Estimates for ideal, clean interfaces

Task: estimate the ML-estimated r²SCAN+rVV10 result for Fd-3m ZrW2(100) on Cmce Ta3I7(001) (remark: this method failed a lab check: work of separation).
Answer: work of separation (WoS) 1.1 J/m²

Task: estimate the ML-estimated r²SCAN+rVV10 result for Pm-3m YZn(110) on P-6m2 ZrTe(10-10).
Answer: work of separation (WoS) 1.4 J/m²

Q: What does ML-estimated r²SCAN+rVV10 give for rhombohedral RbDyO2 (10-14) grown on cubic BaF2 (110)?
A: The work of separation (WoS) is 0.6 J/m².

Q: What does ML-estimated r²SCAN+rVV10 give for cubic PdCu3 (110) grown on rhombohedral LaAlO3 (10-11) (remark: this method failed a lab check: work of separation)?
A: The work of separation (WoS) is 1.1 J/m².